amorphous Al59Fe41 oxynitride with 48% N
functional: ML-r2SCAN+rVV10
remark: a learned potential made the glass
Young's modulus: 159 GPa

amorphous Hf62Al17Si13Pt8 oxide
functional: ML-r2SCAN+rVV10
remark: a learned potential made the glass
Young's modulus: 132 GPa

non-crystalline BaO–Al2O3–TiO2 (46.2 mol% BaO, 18.3 mol% Al2O3, 35.5 mol% TiO2)
functional: ML-r2SCAN+rVV10
remark: a learned potential made the glass
Young's modulus: 63 GPa

non-crystalline B2O3–SiO2–Al2O3–ZrO2 (24.3 mol% B2O3, 47.1 mol% SiO2, 22.8 mol% Al2O3, 5.9 mol% ZrO2)
functional: ML-r2SCAN+rVV10
remark: a learned potential made the glass
Young's modulus: 64 GPa

amorphous Zr44Al41Ba15 oxide
functional: ML-r2SCAN+rVV10
remark: a learned potential made the glass
Young's modulus: 108 GPa

non-crystalline SiO2–CaO–TiO2–B2O3 (66.3 mol% SiO2, 17.9 mol% CaO, 10.5 mol% TiO2, 5.3 mol% B2O3)
functional: ML-r2SCAN+rVV10
remark: a learned potential made the glass
Young's modulus: 61 GPa

amorphous P6Se77S17
functional: ML-r2SCAN+rVV10
remark: a learned potential made the glass
Young's modulus: 11 GPa

non-crystalline Ga2O3–ZnO–SiO2 (58.7 mol% Ga2O3, 33.3 mol% ZnO, 7.9 mol% SiO2)
functional: ML-r2SCAN+rVV10
remark: a learned potential made the glass
Young's modulus: 104 GPa

a-Ti60Cu40
functional: ML-r2SCAN meta-GGA
remark: a learned potential made the glass; the modulus is about 15% above a fully relaxed glass's
Young's modulus: 95 GPa

non-crystalline Ti0.59Al0.41O0.46N0.89
functional: ML-r2SCAN+rVV10
remark: a learned potential made the glass
Young's modulus: 175 GPa

amorphous Al14S56Te30
functional: ML-r2SCAN+rVV10
remark: a learned potential made the glass
Young's modulus: 21 GPa

non-crystalline Si0.8B0.11Zr0.09O1.8N0.09
functional: ML-r2SCAN+rVV10
remark: a learned potential made the glass
Young's modulus: 66 GPa

non-crystalline Hf38Sn12Si10Se40 (at.%)
functional: ML-r2SCAN+rVV10
remark: a learned potential made the glass
Young's modulus: 66 GPa

non-crystalline Y2O3–SiO2–B2O3–Al2O3 (39.4 mol% Y2O3, 42.5 mol% SiO2, 13.4 mol% B2O3, 4.7 mol% Al2O3)
functional: ML-r2SCAN+rVV10
remark: a learned potential made the glass
Young's modulus: 95 GPa

amorphous Sb5S79Se16
functional: ML-r2SCAN+rVV10
remark: a learned potential made the glass
Young's modulus: 11 GPa

non-crystalline Ta2O5–B2O3 (78 mol% Ta2O5, 22 mol% B2O3)
functional: ML-r2SCAN+rVV10
remark: a learned potential made the glass
Young's modulus: 83 GPa

non-crystalline TiO2–HfO2–Y2O3–Al2O3 (80.4 mol% TiO2, 13.8 mol% HfO2, 3.7 mol% Y2O3, 2.1 mol% Al2O3)
functional: ML-r2SCAN+rVV10
remark: a learned potential made the glass
Young's modulus: 129 GPa

non-crystalline SiO2–HfO2–TiO2 (54 mol% SiO2, 33 mol% HfO2, 13 mol% TiO2)
functional: ML-r2SCAN+rVV10
remark: a learned potential made the glass
Young's modulus: 83 GPa

non-crystalline SiO2–Al2O3–La2O3–Ta2O5 (69.3 mol% SiO2, 16.3 mol% Al2O3, 8.5 mol% La2O3, 5.9 mol% Ta2O5)
functional: ML-r2SCAN+rVV10
remark: a learned potential made the glass
Young's modulus: 76 GPa

amorphous Ga83Sc17 oxynitride with 22% N
functional: ML-r2SCAN+rVV10
remark: a learned potential made the glass
Young's modulus: 125 GPa

non-crystalline Si0.5Ca0.28Ta0.18Y0.04O0.44N0.9
functional: ML-r2SCAN+rVV10
remark: a learned potential made the glass
Young's modulus: 128 GPa

non-crystalline AlO0.47N0.68
functional: ML-r2SCAN+rVV10
remark: a learned potential made the glass
Young's modulus: 208 GPa

non-crystalline P2O5–SiO2 (55 mol% P2O5, 45 mol% SiO2)
functional: ML-r2SCAN+rVV10
remark: a learned potential made the glass
Young's modulus: 55 GPa

non-crystalline MgO–SnO2–Ga2O3 (71.4 mol% MgO, 26.5 mol% SnO2, 2 mol% Ga2O3)
functional: ML-r2SCAN+rVV10
remark: a learned potential made the glass
Young's modulus: 131 GPa

non-crystalline ZnO–La2O3 (85.7 mol% ZnO, 14.3 mol% La2O3)
functional: ML-r2SCAN+rVV10
remark: a learned potential made the glass
Young's modulus: 80 GPa

amorphous Zr74Mg26 oxide
functional: ML-r2SCAN+rVV10
remark: a learned potential made the glass
Young's modulus: 138 GPa

non-crystalline Ge12Sb5Te7Se76 (at.%)
functional: ML-r2SCAN+rVV10
remark: a learned potential made the glass
Young's modulus: 14 GPa

non-crystalline As7Te81Se12 (at.%)
functional: ML-r2SCAN+rVV10
remark: a learned potential made the glass
Young's modulus: 18 GPa

amorphous Ti80Ge13Si7 oxide
functional: ML-r2SCAN+rVV10
remark: a learned potential made the glass
Young's modulus: 106 GPa

non-crystalline La2O3–Nb2O5 (67 mol% La2O3, 33 mol% Nb2O5)
functional: ML-r2SCAN+rVV10
remark: a learned potential made the glass
Young's modulus: 79 GPa

non-crystalline Al20C42N17H21 (at.%, ρ = 2.471 g/cm³)
functional: ML-r2SCAN+rVV10
remark: a learned potential made the glass
Young's modulus: 233 GPa

amorphous Ga42Zn38In20 oxide
functional: ML-r2SCAN+rVV10
remark: a learned potential made the glass
Young's modulus: 102 GPa